Estimated by a model fitted to DFT

ML-predicted HSE06 gives a complex of substitutional Au and substitutional Al (Au_Si–Al_Si) in Si-I a pairing energy (neutral pair from neutral constituents, energy released on pairing) of 1.33 eV.